Output of a DFT surrogate (not simulated directly):

Compound; Symmetry; Case; Method; Remark; VBM depth below vacuum [eV]
MnO; Fm-3m; (111) surface, from the bulk band edges; ML-HSE06 hybrid DFT; -; 4.72
trigonal Sm₂O₂S; P3̄m1; (101̄0) facet, from the bulk band edges; ML-HSE06 hybrid DFT; 4f levels left out; 6.56
monoclinic Zn₂As₂S₇; C2/m; (1 1 0) facet, from the bulk band edges; ML-r2SCAN meta-GGA; -; 6.17
triclinic C₁₅H₁₆ClNO₂S; P1̄; (1 1 0) facet, from the bulk band edges; ML-HSE06 hybrid DFT; -; 6.11
Sn2As5; C2/m; (201) surface, from the bulk band edges; ML-r2SCAN+rVV10; -; 4.75
Sr2ZnSeS6; Fm-3m; (110) surface, from the bulk band edges; ML-r2SCAN meta-GGA; -; 5.52
monoclinic CuGaScAs₃Se₇; P2₁/m; (0 0 1) facet, from the bulk band edges; ML-HSE06 hybrid DFT; -; 5.57
rhombohedral AlMg₂SbO₆; R3̄; (011̄2) facet, from the bulk band edges; ML-r2SCAN meta-GGA; -; 6.87
orthorhombic La₃AsN₂; Pmmn; (0 1 1) facet, from the bulk band edges; ML-HSE06 hybrid DFT; -; 2.71
trigonal HfOS; P3̄m1; (101̄0) facet, from the bulk band edges; ML-HSE06 hybrid DFT; -; 6.97
rhombohedral OsTi₁₀La₁₃O₄₂; R3; (011̄5) facet, from the bulk band edges; ML-r2SCAN+U; -; 5.19
Ac3LiO6; P2/m; (011) surface, from the bulk band edges; ML-HSE06 hybrid DFT; -; 5.33
cubic Gd₄Ge₃O₁₂; I4̄3d; (1 0 0) facet, from the bulk band edges; ML-r2SCAN meta-GGA; -; 6.89
orthorhombic K₅PPo; Imm2; (0 1 0) facet, from the bulk band edges; ML-r2SCAN+rVV10; -; 2.10
orthorhombic BeK₂Br₄; Pnma; (1 0 0) facet, from the bulk band edges; ML-r2SCAN+rVV10; -; 6.44
cubic SnCa₃S; Pm3̄m; (2 1 0) facet, from the bulk band edges; ML-HSE06 hybrid DFT; -; 2.98